- HfPb3O in Cmcm: ML-r2SCAN predicted band-gap energy 0.00 eV